These calculated values have been blurred a little, so none is exact.

Density functional theory with approximate DFT-HSE06 puts the binding energy (positive if they attract) (between neutral defects) for the (F(O) + Y(Zr)) complex in ordered Hf0.5Zr0.5O2 (Pc, No. 7, chemically ordered alloy) at 5.28 eV.
Next is Si migration by the vacancy mechanism in Au (Fm-3m, fcc, on Au's site, paired with a vacancy of Au), where approximate DFT-r2SCAN puts the activation energy of diffusion at about 0.1 eV.
Applied to the Hg0.4375Mg0.5625S0.75Se0.25–Hg0.1875Cd0.8125S heterointerface, strained to Hg0.0625Cd0.9375S (110), approximate HSE06 + SOC gives the hole barrier from the first layer into the second as about 0.01 eV.
The approximate DFT-r2SCAN functional places the partition energy (inside Al0.25Ga0.75As less inside GaAs) for Sc in place of Al or Ga at the interface of Al0.25Ga0.75As on GaAs(001) (1.56×10¹⁴ per cm²) at about -0.1 eV.
Approximate r²SCAN+rVV10 with HSE06 band edges puts the valence offset (film less substrate) for the yttrium scandate (110)/SrCu2O2(100) heterojunction at about -1.72 eV.
Approximate DFT-HSE06 puts the metastable transition level above valence band (0/-1) for the (Mg(Sc) + Mg(Sc)) complex in cubic Sc2O3 (Ia-3, No. 206) at 1.62 eV.
Here the transition level above valence band (0/-2) for the (F(O) + H(i)) complex in theta-Al2O3 (C2/m, No. 12) is given by approximate DFT-HSE06 as about 6.4 eV.
For the top of the highest hop in which the guest moves of diffusion of the Cl(O)-Vac(O) complex in GeO2 (P3121, No. 152, α-quartz, triply positive) (remark: The guest and the vacancy have formal charges of one sign, so they may repel, and be kept together only by the definition), approximate DFT-r2SCAN yields about 1.02 eV.
According to approximate HSE06 + SOC, the shift of the electron barrier for interstitial S in the amorphous film of an a-Hf0.50Si0.50/Si contact (site 3, 1 Hf and 5 Si neighbors, sample 4) equals -0.2 eV.
In the case of C substituting for Ge or Si at the Si0.5Ge0.5/Si(110) heterointerface (1.19·10¹⁴ at./cm²) (remark: the alloy is an ordered stand-in), the segregation energy (from the interior of Si0.5Ge0.5) from approximate DFT-HSE06 is -0.1 eV.
Here the work of separation for a magnesium metagermanate (110)/digallium pentatelluride (121) stack is given by approximate r²SCAN+rVV10 as about 0.83 J/m².
